Surrogate-model predictions (not first-principles results):

face-centered cubic Pt(100) on a cubic GaP(110) substrate; ML-r²SCAN+rVV10 with HSE06 band edges (remark: this method failed a lab check); electron barrier 1.23 eV
Ir(111) on LiTaO3(11−20); ML-r²SCAN+rVV10 (remark: this method failed a lab check); work of separation 1.57 J/m²
rhombohedral BaSnF6(10-10) grown on cubic Mg3NF3(100); ML-r²SCAN+rVV10 with HSE06 band edges; valence offset (film less substrate) -4.68 eV
Dy5Ge3C (space group P63/mcm), (10-12) surface; ML-DFT-r2SCAN; surface energy 1.12 J/m2
Mn5Te2 (space group C2/c); ML-DFT-r2SCAN; bulk modulus 45.5 GPa
SrGa2 (space group P6/mmm); ML-DFT-r2SCAN; phonon-limited resistivity at 300 K 33.9 μΩ cm
ZrNiBi (space group P-62m); ML-DFT-r2SCAN; plasma frequency 2.56 eV
ordered Ca0.5Ba0.5F3 (space group P-1); ML-r²SCAN+U and HSE06; electronic permittivity 2.72
Ba3Nb2O7 (space group I4/mmm), (100) surface; ML-DFT-r2SCAN; work function 1.87 eV
Pd2AuBi (space group P4/mmm), (421) surface; ML-r²SCAN+rVV10; surface energy 1.04 J/m2
Sr2Au4La3Al (space group P-4m2); ML-DFT-r2SCAN; energy of formation -0.69 eV/atom
non-crystalline P0.62Te0.29Ag0.09; ML-r²SCAN with HSE06's shift (remark: a learned potential made the glass; this method failed a lab check); predicted Tauc gap 0.45 eV
Ag4Hf3S8 (space group P4332), vacant sulfur site (Va_S); ML-r²SCAN with HSE06 band edges (remark: further charges may be stable); transition level above valence band (0/-1) 1.90 eV
K(110) on LaAlO3(10−14); ML-r²SCAN+rVV10 (remark: this method failed a lab check); work of separation 0.47 J/m²
TaPd2/AlGaN2(10-10) Schottky junction; ML-DFT-r2SCAN; interface energy 1.53 J/m²
PbRhIO6 (space group P312); ML-DFT-r2SCAN; hole mass 2.72 m_e
non-crystalline Ge0.35S0.32Se0.3Sb0.03; ML-r²SCAN+D3 (remark: a learned potential made the glass); predicted gap without tail states 1.85 eV
fcc Cu(110) on an orthorhombic MgSiN2(010) substrate; ML-r²SCAN+rVV10 with HSE06 band edges (remark: this method failed a lab check); electron barrier 2.95 eV
non-crystalline S0.46Se0.36Ge0.18; ML-r²SCAN+rVV10 (remark: a learned potential made the glass); formation energy -0.09 eV/atom
ordered K0.5Na0.5F (space group P63/mmc), (10-10) surface, from the bulk band edges; ML-r²SCAN+rVV10; ionization energy 6.37 eV
non-crystalline Te-As-Ge (30 at.% As and 10 at.% Ge, balance Te); ML-r²SCAN+rVV10 (remark: a learned potential made the glass); density 5.34 g/cm³
junction between SiGe (Ge content 75%) and AlGaAs (Al content 50%), pseudomorphic on InP(001); ML-HSE06+SOC (remark: this method failed a lab check); electron barrier from the first layer into the second 0.46 eV
Ca3Y4Te8 (space group C2/m); ML-DFT-HSE06; predicted band gap 0.00 eV
non-crystalline Al0.68Te0.32O1.66; ML-r²SCAN+rVV10 (remark: a learned potential made the glass); Young's modulus 98 GPa